Learned estimates of DFT results for real and hypothetical materials.

Calculations on an As antisite on the P site (As<sub>P</sub>) in As3 Be2 Ge2 P1 in C2, no. 5 (in the growth that favours it most) with ML-r²SCAN with HSE06 band edges (remark: further charges may be stable) yield a defect formation energy at mid-gap of -0.04 eV.
Calculations on Ba6Ga4As5P in I-42m with ML-r²SCAN+rVV10 yield a ħω_p of 1.81 eV.
With ML-r2SCAN meta-GGA, we obtain for the (010) Ni2 O9 V4 surface in C2/c, no. 15 an E<sub>ads</sub> of OH (r2SCAN) of -1.03 eV.
Calculations on a neutral N monovacancy (V<sub>N</sub>) in Am3 N4 Y1 in Cmmm, no. 65 (N-rich) with ML-r2SCAN meta-GGA yield a defect formation energy of 1.72 eV.
Calculations on Cmcm ZrGe2(010) on I4/mmm Y2BiO2(001) with ML-r²SCAN+rVV10 (remark: this method failed a lab check) yield an interface separation energy of 2.83 J/m2.
With ML-r2SCAN meta-GGA, we obtain for LaRuIrB2 in I-4m2 a ħω_p of 2.79 eV.
Calculations on the Pt (111)–SiO<sub>2</sub> (110) (rutile type) interface with ML-r²SCAN+rVV10 with HSE06 band edges yield an n-type SBH of 4.14 eV.
Calculations on Br6 Pu1 Rb2 in Fm-3m, no. 225 with ML-r²SCAN+rVV10 yield an average electron effective mass of 6.7 m0.
Calculations on HfRh3Si2 in P63/mmc with ML-r2SCAN meta-GGA yield a ħω_p of 4.08 eV.
With an ML model of a dielectric-dependent hybrid with spin–orbit coupling, we obtain for the β-Ga<sub>1.25</sub>Al<sub>0.75</sub>O<sub>3</sub>/β-In<sub>0.25</sub>Al<sub>0.75</sub>GaO<sub>3</sub> heterojunction, coherently strained to (−201)-oriented β-LuGaO<sub>3</sub> (remark: this method failed a lab check) a conduction band step from β-Al<sub>0.75</sub>Ga<sub>1.25</sub>O<sub>3</sub> to β-Al<sub>0.75</sub>In<sub>0.25</sub>GaO<sub>3</sub> of -0.06 eV.
Calculations on N-site C (C<sub>N</sub>) in Ba1 N2 Si1 in Cmce, no. 64 with ML-HSE06 hybrid DFT (remark: further charges may be stable) yield a transition level ε(+1/0) measured from the VBM of 0.48 eV.
Calculations on the (112) Ir1 Mg1 Zr1 surface in Pnma, no. 62 with ML-r2SCAN meta-GGA yield a surface energy of 1.49 J/m2.
Calculations on glassy 47.9HfO<sub>2</sub>·22.7Al<sub>2</sub>O<sub>3</sub>·29.4ZrO<sub>2</sub> with ML-r²SCAN+rVV10 (remark: a learned potential made the glass) yield an elastic modulus (E) of 149 GPa.
Calculations on ZrPd3 on Si(111) with ML-r²SCAN with HSE06 band edges (remark: this method failed a lab check) yield an n-type SBH of 0.58 eV.
With ML-r²SCAN+U, we obtain for F24 Ni4 Si3 Ti1 in C222<sub>1</sub>, no. 20 a B<sub>0</sub> of 60 GPa.
With ML-r2SCAN meta-GGA, we obtain for Sr2In3Ge2 in C2/m a B<sub>0</sub> of 41.7 GPa.
Calculations on cadmium pyrovanadate in C2/m, no. 12 with ML-HSE06 with spin-orbit coupling where it matters, over all directions yield an average electron effective mass of 1.92 m0.
With ML-r2SCAN meta-GGA, we obtain for the (100) Ga4 Li10 Si1 V5 surface in I4/m, no. 87 a workfunction of 3.24 eV.
With ML-r2SCAN meta-GGA, we obtain for amorphous C68B15N17 at 3.254 g/cm³ (remark: a learned potential made the glass) an ε<sub>s</sub> of 10.7.
With ML-r²SCAN+U, we obtain for Mg1 O12 Sc2 V4 in P-1, no. 2 a shear modulus G of 54 GPa.
Calculations on the (001) Cd2 Li3 Nb1 O6 surface in Fddd, no. 70 with ML-r2SCAN meta-GGA yield a valence band maximum below the vacuum level of 5.36 eV.
With ML-HSE06+D3, we obtain for Bi2 Co1 Y2 in R3m, no. 160 a ΔH<sub>f</sub> of -0.65 eV atom⁻¹.
Calculations on Ba2 F11 Ga2 K1 in P2<sub>1</sub>, no. 4 with ML-r2SCAN meta-GGA yield a predicted energy gap of 7.28 eV.
With ML-r²SCAN+rVV10, we obtain for IrTe2F in P3m1 a m<sub>h</sub>* of 0.91 m0.